Estimates, from a fitted model

For each compound: ML-estimated band gap [eV]; ML-estimated rigidity [GPa]; ML-estimated Debye temperature θ_D [kelvin]; ML-estimated thermal conductivity [W/(m K)]; ML-estimated bulk modulus [GPa]
Rb2Mn(SeO3)2 | 4.11 21.1 280 1.32 43
InTeBrO3 | 3.61 16.7 204 1.37 31
silver aluminum gallium telluride (AgAl0.12Ga0.88Te2) | 1.40 17.6 181 1.16 42
hexagonal aluminum indium nitride (Al0.91In0.09N) (#186) | 5.03 117 831 20.5 200
indium platinum tantalum oxide (In2Pt1.84Ta0.16O7) | 2.17 80 393 8.6 220
Ge3.98Sn0.02TeSe3 | 0.75 17.4 212 0.87 37
TaRbSi2O7 | 5.36 48.5 430 2.15 80
indium gallium antimonide (In0.1Ga0.9Sb) | 0.63 31.3 260 10.0 55
olivine-type Ca2GeS4 | 2.96 20.1 313 2.41 44
monoclinic InAs3O9 (#9) | 4.04 32.4 360 5.0 50
Y3CuSiSe7 | 2.08 30.5 256 0.91 63
Ba0.387Eu0.604Ho0.03Ti0.97O2.95 | 2.12 95 481 2.43 160
cadmium magnesium selenide (Cd0.87Mg0.13Se) | 2.02 15.1 185 2.84 52
strontium calcium zinc arsenide (Sr1.7Ca0.3ZnAs2) | 1.27 30.8 275 1.33 49
copper sodium lead sulfide (Cu1.84Na0.16PbS3) | 0.80 19.0 216 0.99 61
sodium vanadium tantalum selenide (Na3V2TaSe11) | 1.11 9.9 169 0.78 21
Nd2N0.6O2.4 | 2.32 62 374 2.43 140
Na4Cd(SiSe3)2 (C2) | 2.69 12.4 199 0.63 28
potassium rhodium oxide (KRhO2) | 1.85 63 444 7.6 130
sodium zinc tin oxide (NaZn0.2Sn1.8O4) | 3.74 54 437 4.26 130
CsCl0.95Br0.05 | 7.93 9.3 169 0.79 18
barium calcium aluminum fluoride (BaCaAlF6) | 9.06 29.7 361 2.05 60
Co2P2H11.4Li0.6O13 | 3.90 25.4 478 1.93 45
Ag2Hg(GeS3)2 | 2.16 16.2 201 0.454 37